Estimated by a model fitted to DFT

- ScGe$_2$(021) on a cubic LaAlO$_3$(110) substrate: surrogate r2SCAN+rVV10 (remark: this method failed a lab check: work of separation) ideal work of separation (W$_{sep}$) 1.7 J/m2
- Cs$_2$S$_3$(110) on a LiRhO$_2$(0001) substrate: surrogate r2SCAN+rVV10 ideal work of separation (W$_{sep}$) 0.6 J/m2
- TaRu(101) on a GaS(0001) substrate: surrogate r2SCAN+rVV10 (remark: this method failed a lab check: work of separation) ideal work of separation (W$_{sep}$) 0.9 J/m2
- K(110) on SrF2(110) (fluorite structure): surrogate r2SCAN+rVV10 (remark: this method failed a lab check: a work of adhesion's change between two substrates) separation work 0.3 J/m2
- Pm-3m YPd3(111) on Pm-3m Ti3InN(110): surrogate r2SCAN+rVV10 ideal work of separation (W$_{sep}$) 3.5 J/m2
- Ba$_2$ZnAs$_2$(010) on a CuInSe$_2$(110) substrate: surrogate r2SCAN+rVV10 ideal work of separation (W$_{sep}$) 0.7 J/m2
- CoSi(111) on a 6H SiC(0001)B substrate: surrogate r2SCAN+rVV10 (remark: this method failed a lab check: work of separation) ideal work of separation (W$_{sep}$) 4 J/m2
- P4/nmm TaMoN(001) on Pm-3m MgPd(110): surrogate r2SCAN+rVV10 ideal work of separation (W$_{sep}$) 1.9 J/m2
- C2/m Pt3Si(110) on P63/mmc Hf(0001): surrogate r2SCAN+rVV10 ideal work of separation (W$_{sep}$) 5.4 J/m2
- BaSiO$_3$(001) on a BeO(0001)B substrate: surrogate r2SCAN+rVV10 ideal work of separation (W$_{sep}$) 2.2 J/m2
- FeAl$_3$Si$_2$(100) on a Pd$_2$Ge(11$\bar{2}$1) substrate: surrogate r2SCAN+rVV10 ideal work of separation (W$_{sep}$) 2.5 J/m2
- Fm-3m BaF2(111) on R-3 ZnTiO3(0001): surrogate r2SCAN+rVV10 ideal work of separation (W$_{sep}$) 0.7 J/m2
- ThN(111) on an YbIn(111) substrate: surrogate r2SCAN+rVV10 ideal work of separation (W$_{sep}$) 2 J/m2
- BaSb$_2$O$_6$(11$\bar{2}$0) on an AgAlTe$_2$(110) substrate: surrogate r2SCAN+rVV10 ideal work of separation (W$_{sep}$) 1.1 J/m2
- Sr(001) on a tetragonal zirconia-type ZrO$_2$(001) substrate: surrogate r2SCAN+rVV10 (remark: this method failed a lab check: a work of adhesion's change between two substrates) separation work 1.2 J/m2
- Ti$_2$GaN(0001) on a CoGa$_3$(111) substrate: surrogate r2SCAN+rVV10 ideal work of separation (W$_{sep}$) 4.1 J/m2
- Fm-3m InTe(111) on P-3m1 Ba5Nb4O15(0001): surrogate r2SCAN+rVV10 (remark: this method failed a lab check: work of separation) ideal work of separation (W$_{sep}$) 0.4 J/m2
- Ru$_7$B$_3$(10$\bar{1}$0) on a Mo$_3$Si(100) substrate: surrogate r2SCAN+rVV10 ideal work of separation (W$_{sep}$) 5.5 J/m2
- Cu$_3$Au(100) on a TiAl$_3$(112) substrate: surrogate r2SCAN+rVV10 ideal work of separation (W$_{sep}$) 3.7 J/m2
- B$_6$O(01$\bar{1}$2) on a Cs$_2$ZrCl$_6$(100) substrate: surrogate r2SCAN+rVV10 ideal work of separation (W$_{sep}$) 0.4 J/m2
- HgIn(10$\bar{1}$4) on a Nb(110) substrate: surrogate r2SCAN+rVV10 ideal work of separation (W$_{sep}$) 2.4 J/m2
- CuInSe$_2$(103) on a Ba$_3$As$_2$O$_8$(01$\bar{1}$5) substrate: surrogate r2SCAN+rVV10 ideal work of separation (W$_{sep}$) 1 J/m2
- LuS(100) on a PrHg(110) substrate: surrogate r2SCAN+rVV10 ideal work of separation (W$_{sep}$) 1.4 J/m2
- V(110) on an Au(100) substrate: surrogate r2SCAN+rVV10 ideal work of separation (W$_{sep}$) 4 J/m2
- BaMoO$_3$(100) on a Ba$_2$ZnN$_2$(001) substrate: surrogate r2SCAN+rVV10 (remark: this method failed a lab check: work of separation) ideal work of separation (W$_{sep}$) 3.8 J/m2
- Fm-3m BaO(100) on P212121 GeF2(100): surrogate r2SCAN+rVV10 ideal work of separation (W$_{sep}$) 0.9 J/m2
- NbIr(101) on a Hf(10$\bar{1}$1) substrate: surrogate r2SCAN+rVV10 ideal work of separation (W$_{sep}$) 4.4 J/m2
- Pnma Ru4Si3(010) on P-3m1 Ni2In3(10-10): surrogate r2SCAN+rVV10 ideal work of separation (W$_{sep}$) 2.9 J/m2
- Fm-3m NaH(100) on R-3c AlF3(01-12): surrogate r2SCAN+rVV10 ideal work of separation (W$_{sep}$) 0.3 J/m2
- Cu$_2$CdSiSe$_4$(110) on a Ba$_3$As$_{14}$(010) substrate: surrogate r2SCAN+rVV10 ideal work of separation (W$_{sep}$) 0.6 J/m2
- Ta$_5$B$_6$(010) on a Mg(0001) substrate: surrogate r2SCAN+rVV10 ideal work of separation (W$_{sep}$) 2.8 J/m2
- NaErS$_2$(10$\bar{1}$4) on a SrBi$_2$Ta$_2$O$_9$(100) substrate: surrogate r2SCAN+rVV10 ideal work of separation (W$_{sep}$) 1.1 J/m2